WS2 monolayer–amorphous Nb0.9Ti0.1O2.45 interface; ML-r2SCAN with hybrid band edges (remark: a learned potential made the glass; this method failed a lab check); electron barrier -0.08 eV
4H-SiC–amorphous Hf0.9Ho0.1O1.95 interface; ML-r2SCAN with hybrid band edges (remark: a learned potential made the glass; this method failed a lab check; 4f levels left out); electron barrier 0.82 eV
GaN–amorphous Sm0.7Ba0.3O1.35 interface; ML-r2SCAN with hybrid band edges (remark: a learned potential made the glass; this method failed a lab check; 4f levels left out); electron barrier 1.22 eV
amorphous Ti0.6Hf0.4O2 on Si; ML-r2SCAN with hybrid band edges (remark: a learned potential made the glass; this method failed a lab check); electron barrier 0.37 eV
InAlAs2–amorphous La0.7Ta0.3O1.54N0.17 interface; ML-r2SCAN with hybrid band edges (remark: a learned potential made the glass; this method failed a lab check); electron barrier 1.76 eV
3C-SiC–amorphous Mg2Ta2O7 interface; ML-r2SCAN with hybrid band edges (remark: a learned potential made the glass; this method failed a lab check); electron barrier 2.20 eV
Ge–amorphous Zr0.4Si0.6O2 interface; ML-r2SCAN with hybrid band edges (remark: a learned potential made the glass; this method failed a lab check); electron barrier 3.37 eV
amorphous N0.8Ce0.2O2.4 on monolayer MoTe2; ML-r2SCAN with hybrid band edges (remark: a learned potential made the glass; this method failed a lab check); electron barrier 0.63 eV
Ge–amorphous Dy0.8Ba0.2O1.4 interface; ML-r2SCAN with hybrid band edges (remark: a learned potential made the glass; this method failed a lab check; 4f levels left out); electron barrier 2.35 eV
amorphous Sr0.6Ho0.4O1.2 on GaN; ML-r2SCAN with hybrid band edges (remark: a learned potential made the glass; this method failed a lab check; 4f levels left out); electron barrier 1.27 eV
Ge–amorphous Mg2O5 interface; ML-r2SCAN with hybrid band edges (remark: a learned potential made the glass; this method failed a lab check); electron barrier 2.98 eV
Si–amorphous La0.7Ti0.3ON0.43 interface; ML-r2SCAN with hybrid band edges (remark: a learned potential made the glass; this method failed a lab check); electron barrier 1.15 eV
InGaP2–amorphous Tb0.8Zr0.2O1.6 interface; ML-r2SCAN with hybrid band edges (remark: a learned potential made the glass; this method failed a lab check; 4f levels left out); electron barrier 1.70 eV
4H-SiC–amorphous AlLuO3 interface; ML-r2SCAN with hybrid band edges (remark: a learned potential made the glass; this method failed a lab check); electron barrier 0.67 eV
amorphous CaO on Ge; ML-r2SCAN with hybrid band edges (remark: a learned potential made the glass; this method failed a lab check); electron barrier 2.00 eV
amorphous Si0.5Zr0.5O1.71N0.19 on InGaP2; ML-r2SCAN with hybrid band edges (remark: a learned potential made the glass; this method failed a lab check); electron barrier 2.19 eV